# ML estimates for possibly hypothetical materials

Q: What does ML-r2SCAN give for Al1 Au10 Ga1 Mg2 Ti3 in P-42m, tetragonal?
A: The bulk resistivity × electron mean free path is 18.7 ×10⁻¹⁶ Ω m².

Q: What does ML-r2SCAN give for Mg2 Sn2 Te1 in I4/mmm, tetragonal?
A: The bulk resistivity × electron mean free path is 17.6 ×10⁻¹⁶ Ω m².

Task: estimate the ML-r2SCAN result for Hf6TiRu5 in Immm.
Answer: bulk resistivity × electron mean free path 23.7 ×10⁻¹⁶ Ω m²

Q: What does ML-r2SCAN give for Hf8 N4 P3 Zr4 in P4/mmm, tetragonal?
A: The bulk resistivity × electron mean free path is 19.9 ×10⁻¹⁶ Ω m².

Task: estimate the ML-r2SCAN result for Mg2Ga6In in P42/mnm.
Answer: bulk resistivity × electron mean free path 10.5 ×10⁻¹⁶ Ω m²

Task: estimate the ML-r2SCAN result for the Ca-Zn-Ga compound Ca3Zn2Ga4 in C2/m, monoclinic.
Answer: bulk resistivity × electron mean free path 21.4 ×10⁻¹⁶ Ω m²

Q: What does ML-r2SCAN give for Ti2Hg3Ga3 in Pmmm?
A: The bulk resistivity × electron mean free path is 17.4 ×10⁻¹⁶ Ω m².

Q: What does ML-r2SCAN give for TiRuAl in Pnma?
A: The bulk resistivity × electron mean free path is 16.1 ×10⁻¹⁶ Ω m².

Task: estimate the ML-r2SCAN result for Ge2 Si4 Sn2 Te5 in C2/m, monoclinic.
Answer: bulk resistivity × electron mean free path 276 ×10⁻¹⁶ Ω m²

Task: estimate the ML-r2SCAN result for the Y-Pd-Ga compound Y8PdGa2 in P-62m, hexagonal.
Answer: bulk resistivity × electron mean free path 36.6 ×10⁻¹⁶ Ω m²

Task: estimate the ML-r2SCAN result for the Na-Ag-Al compound NaAg8Al4 in I4/mmm, tetragonal.
Answer: bulk resistivity × electron mean free path 16.3 ×10⁻¹⁶ Ω m²

Task: estimate the ML-r2SCAN result for CaYInAg2 in P4/mbm.
Answer: bulk resistivity × electron mean free path 16.7 ×10⁻¹⁶ Ω m²